{"compound": "CsSb2Sc3Te6", "space_group": "C2/m", "method": "ML-DFT-HSE06", "estimated min. direct gap (incl. SOC) [eV]": 1.02}
{"compound": "Ca₂YPt₉", "space_group": "R3̄m", "method": "ML-DFT-r2SCAN", "abs. cross section per particle volume (small sphere in water, 400–700 nm) [μm²/μm³]": 16.2}
{"compound": "RbNaThF₆", "space_group": "P3̄", "method": "ML-DFT-HSE06", "high-frequency polarizability α∞ [Å³ per formula unit]": 9.6}
{"compound": "Au₂RuTe₃", "space_group": "Pm", "method": "ML-r²SCAN+rVV10", "ωp,min [eV]": 1.26}
{"compound": "Zr₄Nb₂Zn₄Ir", "space_group": "Pmmm", "method": "ML-DFT-r2SCAN", "unscreened Drude ħω_p [eV]": 3.03}
{"compound": "AlIn₁₂Co₄Os₂", "space_group": "Im3̄", "method": "ML-DFT-r2SCAN", "maximum local moment m_max [Bohr magnetons]": 1.25}
{"compound": "Na₃AgOsRhF₁₂", "space_group": "P2₁/c", "method": "ML-DFT-HSE06", "estimated minimum direct energy gap [eV]": 1.84}
{"compound": "Na₉Ca₂Si₂P₇", "space_group": "P6₁22", "method": "ML-DFT-r2SCAN", "C12 [GPa]": 24}